{"formula": "MoS2 (molybdenum(IV) sulfide)", "sg": "R3m", "case": "substitutional tantalum impurity at the molybdenum site", "xc": "ML-HSE06", "remark": "further charges may be stable", "trap level Et − Ev (0/1−) [eV]": 0.1}
{"formula": "layered perovskite strontium pyroniobate", "sg": "Cmc21", "case": "strontium vacancy hopping, ion charge: 2, path: the easiest", "xc": "ML-HSE06 on a learned potential's paths", "activation energy for migration [eV]": 2.3}
{"formula": "AgNb0.5Ta0.5O3–SrSn0.25Zr0.75O3 heterointerface, pseudomorphic on NdScO3(001)", "xc": "an ML model of a dielectric-dependent hybrid with spin–orbit coupling", "remark": "this method failed a lab check", "band offset CBM(SrZr0.75Sn0.25O3) − CBM(AgTa0.5Nb0.5O3) [eV]": 2.5}
{"formula": "Pt (platinum)", "sg": "Fm-3m", "case": "Mn in dilute solid solution", "xc": "ML-r2SCAN", "enthalpy of dissolution of the solute from its elemental form [eV]": -2.2}
{"formula": "La(001) on VC(110) (rock salt structure)", "xc": "ML-r2SCAN+rVV10", "remark": "this method failed a lab check", "ideal work of separation [J/m2]": 3.7}
{"formula": "a-Ge–As–Te (4 at.% Ge, 29 at.% As and 67 at.% Te)", "xc": "ML-r2SCAN", "remark": "a learned potential made the glass", "static relative permittivity": 27}
{"formula": "amorphous Hf41Si34Cu25 oxynitride with 16% N", "xc": "ML-r2SCAN with HSE06's shift", "remark": "a learned potential made the glass; this method failed a lab check", "predicted E_Tauc [eV]": 4.1}
{"formula": "Ag2C2Ca3Ir2O14", "sg": "P-1", "case": "(012) slab, from the bulk band edges", "xc": "ML-r2SCAN", "valence band maximum below the vacuum level [eV]": 5.7}
{"formula": "melilite-type Ca2O7Si2Zn", "xc": "ML-r2SCAN", "remark": "without LO-TO splitting", "highest Γ-point phonon frequency [1/cm]": 1030}
{"formula": "LaRh(111) [Cmcm] grown on KTaO3(100) [Pm-3m]", "xc": "ML-r2SCAN+rVV10", "remark": "this method failed a lab check", "ideal work of separation [J/m2]": 1.0}
{"formula": "Na4Zn3Ag2Sn6Te3P14", "sg": "P-1", "case": "C on P's site", "xc": "ML-DD-RSH-CAM", "remark": "further charges may be stable", "trap level Et − Ev (0/1−) [eV]": 0.0}
{"formula": "amorphous Hf49Zr41Nb10 oxide", "xc": "ML-r2SCAN", "remark": "a learned potential made the glass", "static relative permittivity": 22}
{"formula": "Ir3Zn", "sg": "Pm-3m", "case": "(221) slab", "xc": "ML-r2SCAN", "work function φ [eV]": 5.0}
{"formula": "Cd2ClNbO8S2", "sg": "P21", "case": "chlorine vacancy defect, in the growth environment that most promotes this defect", "xc": "ML-r2SCAN with HSE06 band edges", "remark": "further charges may be stable", "defect formation energy at mid-gap [eV]": 0.3}
{"formula": "amorphous Fe67Co19P14", "xc": "ML-r2SCAN", "remark": "a learned potential made the glass", "formation energy relative to the pure elements [eV per atom]": -0.1}
{"formula": "amorphous Sr69Sc21Al10 oxide", "xc": "ML-r2SCAN", "remark": "a learned potential made the glass", "energy of formation (E_form) [eV per atom]": -3.0}
{"formula": "GaPt2Y", "sg": "P63/mmc", "case": "(11-20) slab", "xc": "ML-r2SCAN", "work function φ [eV]": 4.0}
{"formula": "KLa2N4Ti", "sg": "Pm", "xc": "ML-r2SCAN", "B0 [GPa]": 84}
{"formula": "CaSnO3–Ba0.5Sr0.5Hf0.25Sn0.75O3 heterointerface, pseudomorphic on KNbO3(001)", "xc": "an ML model of a dielectric-dependent hybrid with spin–orbit coupling", "remark": "this method failed a lab check", "band offset VBM(CaSnO3) − VBM(Ba0.5Sr0.5Hf0.25Sn0.75O3) [eV]": -0.1}
{"formula": "Bi2In3Mo2O16Tl", "sg": "I-4m2", "xc": "ML-r2SCAN", "B0 [GPa]": 124}
{"formula": "Y3Ni deposited on a-ZrO2", "xc": "ML-r2SCAN", "remark": "a learned potential made the glass", "work of adhesion Wad for rigid separation [J/m2]": 4.4}
{"formula": "amorphous Ti59Cr21Al12Si8 oxynitride with 41% N", "xc": "ML-r2SCAN+rVV10", "remark": "a learned potential made the glass", "formation energy relative to the pure elements [eV per atom]": -2.3}
{"formula": "ScCu2Ga on a Si(111) substrate, with Ir segregation", "xc": "ML-r2SCAN", "interfacial energy [J/m2]": -0.3}
{"formula": "amorphous hafnium titanium silicon oxide (Ti/(Hf+Ti+Si) = 0.07, Si/(Hf+Ti+Si) = 0.02)", "xc": "ML-r2SCAN", "remark": "a learned potential made the glass", "static relative permittivity": 19}
{"formula": "amorphous Ni59Sn41 oxide", "xc": "ML-r2SCAN with HSE06's shift", "remark": "a learned potential made the glass; this method failed a lab check", "predicted E_Tauc [eV]": 2.6}
{"formula": "a-Si0.66Y0.18K0.16Ox", "xc": "ML-r2SCAN with HSE06's shift", "remark": "a learned potential made the glass; this method failed a lab check", "predicted E_Tauc [eV]": 6.5}
{"formula": "Au(111) [Fm-3m]/CuGaS2(110) [I-42d]", "xc": "ML-r2SCAN+rVV10 with HSE06 band edges", "remark": "this method failed a lab check", "electron Schottky barrier [eV]": 1.2}
{"formula": "LaAgSe2", "sg": "P21/c", "case": "(20-1) surface", "xc": "ML-r2SCAN", "valence band maximum below the vacuum level [eV]": 5.3}
{"formula": "Hg11PbSe4S8", "sg": "P1", "xc": "ML-HSE06", "predicted bandgap [eV]": 0.9}
{"formula": "BaLaLiMoO6", "sg": "R3", "case": "substitutional chlorine impurity at the oxygen site", "xc": "ML-r2SCAN with HSE06 band edges", "remark": "further charges may be stable", "trap level Et − Ev (1+/0) [eV]": 3.1}
{"formula": "CuSbF5", "sg": "C2/c", "xc": "ML-r2SCAN+U and HSE06", "static dielectric constant": 10}
{"formula": "As10C2Mg3Zr9", "sg": "P-3m1", "xc": "ML-r2SCAN", "room-temperature resistivity [μΩ cm]": 60}